Machine-learning estimates, not calculations

Within ML-predicted HSE06, a Lu–Be defect pair (Lu_Hf–Be_i) in ferroelectric orthorhombic HfO2 (remark: shallow levels aren't counted) is found to have an E(3-/1-) - E_VBM of 5.58 eV. A Te–N defect pair (Te_N–N_i) in GaN was studied in ML-estimated HSE06, where its binding energy of the complex (positive means attraction) for (Te_N-N_i)^•• from Te_N^• + N_i^• equals -1.15 eV. Within ML-estimated HSE06, a La–Re defect pair (La_Ti–Re_Ti) in anatase TiO2 is found to have a binding energy of the complex (positive means attraction) for (La_Ti-Re_Ti)^••• from La_Ti^× + Re_Ti^••• of 0.05 eV. Within ML-HSE06, a P–vacancy defect pair (P_N–Vac_N) in AlN (remark: shallow levels aren't counted) is found to have an E(1-/0) - E_VBM of 4.51 eV. A La–Mo defect pair (La_In–Mo_In) in bixbyite In2O3 (Ia-3, No. 206) was studied in ML-HSE06, where its binding energy of the complex (positive means attraction) for EF = Ev + Eg/2 equals 0.2 eV. Within ML-predicted HSE06, Ge on Y's site next to Mg on Y's site in cubic Y2O3 (Ia-3) is found to have a binding energy of the complex (positive means attraction) for (Ge_Y-Mg_Y)′′ from Ge_Y′ + Mg_Y′ of -0.01 eV. Within ML-estimated HSE06, a Se–vacancy defect pair (Se_S–Vac_W) in 2H-WS2 (P63/mmc, No. 194) (remark: shallow levels aren't counted) is found to have an E_CBM - E(3-/2-) of 0.03 eV. Within surrogate r2SCAN, Ru_i diffusion in tetragonal ZrO2 (P42/nmc, No. 137) (tetragonal, +1 charge state) is found to have a migration barrier of 1.87 eV.